Estimates from a network trained on simulations for real and hypothetical materials.

BaCaBN₂F (Pnma), (210) surface by ML-r2SCAN meta-GGA -> VBM depth below vacuum 3.8 eV
CaCuScTe3 (Pnma), (100) surface by ML-r2SCAN+rVV10 -> VBM depth below vacuum 4.7 eV
BiAsO₃ (Cmce), (401) surface by ML-r2SCAN meta-GGA -> VBM depth below vacuum 5.6 eV
Sr7Ga4C17 (P21/c), (10-2) surface by ML-r2SCAN meta-GGA -> VBM depth below vacuum 3.1 eV
GaB₂₆As₂₇ (C2), (110) surface by ML-r2SCAN meta-GGA -> VBM depth below vacuum 5.2 eV
RbKPdSe₂ (Imm2), (100) surface by ML-r2SCAN meta-GGA -> VBM depth below vacuum 3.8 eV
InAs2S4I (Pc), (010) surface by ML-r2SCAN meta-GGA -> VBM depth below vacuum 6.1 eV
B₆O₁₃ (Imm2), (100) surface by ML-r2SCAN+rVV10 -> VBM depth below vacuum 8.0 eV